Bi7O9Rb3Te3 [P-1, triclinic]
functional: ML-r²SCAN
estimated minimum vertical gap between the valence and conduction bands: 1.6 eV

HoPSe [Pnma, orthorhombic], temperature: 300 K
functional: ML-r²SCAN
percentage contribution of tunneling to thermal conductivity: 2